Surrogate-model predictions:

According to ML-r²SCAN+rVV10 with HSE06 band edges, P-6m2 WC(10-10) on Fddd Sc2Te3(001) (remark: this method failed a lab check) has a Schottky barrier Φn of 0.32 eV.

According to ML-r²SCAN, from the Fermi surface, Er₁₀AlSi₁₃Ni₃ (space group I4mm) has a directionally averaged Drude plasma energy of 2.63 eV.

According to ML-r²SCAN+rVV10, a (130) slab of CsCeAgS₃ (cesium cerium silver sulfide) (space group Cmcm) has a surface energy σ of 0.49 J/m^2.

At the ML-DFT (r2SCAN) level, the (210) surface of SrPtIn (space group Pnma) shows a work function of 3.19 eV.

At the ML-r²SCAN+rVV10 level, CsHoCdSe₃ (cesium holmium cadmium selenide) (space group Cmcm) (T/K = 300) shows a lattice thermal conductivity κ_pure of isotopically pure material of 1.33 W m⁻¹ K⁻¹.

At the ML-DFT (r2SCAN) level, YRu₂P₂ (yttrium ruthenium phosphide) (space group I4/mmm) (remark: without LO-TO splitting) shows a maximum zone-center phonon frequency (no LO-TO splitting) of 409 cm-1.

At the ML-r²SCAN+rVV10 with HSE06 band edges level, orthorhombic Mo₂C(010)/cubic GaSb(110) (remark: this method failed a lab check) shows a Schottky barrier Φn of 0.49 eV.

According to ML-r²SCAN+U, Rb₃U₂VO₆F₃ (space group C2/c) has a bulk elastic modulus of 77 GPa.